Provenance: each value below was estimated by a machine-learned model emulating the named method, and none was calculated or measured. Some random noise has been added.

For the N_Si substitutional defect at the interface between Pt2Ge (Fe2P type) and Si(111) (remark: an idealized interface), the bulk-to-interface segregation energy at the ML-r2SCAN level of theory is -1.14 eV.
In the case of the Li interstitial at the interface between Cu (fcc) and SiGe(110) (remark: an idealized interface), the minimum segregation energy (interface minus semiconductor interior, at the most favourable site) from ML-r2SCAN is -0.9 eV.
Using ML-r2SCAN, we find that the interfacial segregation energy (energy at the preferred interface site, taking the semiconductor interior as zero) for an interstitial Mo atom where amorphous Y0.6B0.4O1.5 meets Si(001) (remark: an idealized interface; a learned potential made the glass) is -0.1 eV.
In the ML-r2SCAN description of the C_Si substitutional defect sitting between the VGe2 (CrSi2 type) film and the Si(001) surface (remark: an idealized interface), the segregation energy (best interface site versus semiconductor bulk, negative values favour pile-up) is -1.4 eV.
Within the ML-r2SCAN approximation, the dopant segregation energy for the Zn interstitial at the plane of contact between W and Si(111) (remark: an idealized interface) takes the value -1.73 eV.
What does ML-r2SCAN give for the segregation energy (minimum dopant energy over interface sites minus its energy within the semiconductor) of PdCu3 (relaxed from COD 5910109) on Si(110) with the Cr interstitial at the interface (remark: an idealized interface)? -1.9 eV.
ML-r2SCAN puts the minimum segregation energy (interface minus semiconductor interior, at the most favourable site) for substitutional Sb on the Si site at the plane of contact between ErBi and Si(111) (remark: an idealized interface) at -1.4 eV.
Entry for substitutional N at the plane of contact between YC2 and Ge(111) (remark: an idealized interface): ML-r2SCAN segregation energy per atom (most stable interface position minus a position inside the semiconductor) = about -4.5 eV.
The ML-r2SCAN value of the interfacial dopant segregation energy for a single F interstitial at the plane of contact between VN and Si(110) (remark: an idealized interface) is -1.2 eV.
Note on a single Hf interstitial sitting between the La film and the Si(110) surface (remark: an idealized interface): interfacial segregation energy (energy at the preferred interface site, taking the semiconductor interior as zero) with ML-r2SCAN is -2.3 eV.
Density functional theory with ML-r2SCAN puts the interfacial segregation energy for the amorphous ScTaO4/SiGe(001) heterointerface hosting substitutional Sn on the Si site (remark: an idealized interface; a learned potential made the glass) at -0.1 eV.
ML-r2SCAN | the Be-on-Si substitution sitting between the CoSi2 film and the Si(111) surface (remark: an idealized interface) | bulk-to-interface transfer energy (dopant energy at the best interface site minus that in the semiconductor) | -1.1 eV
Result for an interstitial vanadium atom where Ru2Si meets SiGe(001) (remark: an idealized interface), ML-r2SCAN level, interfacial dopant segregation energy: about -1.70 eV.
The segregation energy per atom (most stable interface position minus a position inside the semiconductor) obtained with ML-r2SCAN for interstitial S at the buried interface of Pd-covered Si(110) (remark: an idealized interface) is about -2.4 eV.
With ML-r2SCAN, the dopant segregation energy (positive if the dopant prefers the semiconductor interior to every interface site) for the Y3Si5 (AlB2 type with ordered vacancies)/Ge(001) heterointerface hosting In occupying one Ge site (remark: an idealized interface) is -0.78 eV.
The ML-r2SCAN data give the segregation energy (final minus initial energy as the dopant leaves the semiconductor interior for the best interface site) for an interstitial Ni atom at the buried interface of TaAl3-covered Ge(110) (remark: an idealized interface) as about -1.4 eV.
For the Fe_i defect in the interfacial region of CuAl/Si(111) (remark: an idealized interface), the minimum segregation energy (interface minus semiconductor interior, at the most favourable site) expected from ML-r2SCAN is -2.4 eV.
